Estimates, from a fitted model

Columns: ML-estimated formation enthalpy [eV/atom]; ML-estimated Debye temperature Θ_D [K]; ML-estimated shear modulus [gigapascals]; ML-estimated hardness [GPa]; ML-estimated total thermal conductivity [W/(m K)]
NbAl0.87Pt1.13: -0.76, 287, 74, 9.0, 8.3
rhombohedral Y3Nd4 [R-3]: -0.06, 179, 18, 0.57, 8.9
TlAu: -0.10, 118, 15, 0.79, 40.2
VO3: -2.12, 416, 31, 5.1, 4.29
Na2BeF6: -2.63, 310, 11, 1.68, 2.66
cubic LaMo2 [Fd-3m]: 0.11, 209, 31, 3.86, 15.0
Ta2Cu: 0.02, 303, 78, 6.1, 24.9
Gd3FeIr2O10: -2.45, 358, 60, 9.6, 3.46
CPd: 0.23, 352, 60, 6.7, 26.4
K3Mo2: 0.33, 132, 4.7, 0.59, 14.7
Lu4Co2O9: -3.04, 371, 69, 10.5, 4.17
KCo: 0.23, 144, 4.8, 0.69, 22.9
Na2Co3PdF13: -2.24, 322, 22, 3.13, 2.18
Al2Ca6H9N9: -0.88, 518, 37, 5.8, 2.91
MnAg2SnS4: -0.51, 210, 16, 1.68, 0.88
hexagonal Ir2Ga [P6_3/mmc]: -0.24, 282, 80, 6.4, 9.9
MgI4Se: -0.56, 131, 8, 0.93, 0.71
orthorhombic GdNi0.2Co0.8O2.968 [Pnma]: -2.59, 438, 79, 10.3, 3.88
ScBr3: -1.99, 165, 10, 0.93, 1.70
GdGe3N5: -0.59, 494, 80, 12.6, 8.2
K2NaYCl6: -2.43, 226, 10, 0.67, 1.18
TlNaTe2: -0.52, 126, 9, 0.60, 0.70
CoS6O13: -1.22, 284, 13, 2.91, 2.37
Cs4CoCl6: -1.96, 148, 7.3, 0.77, 0.64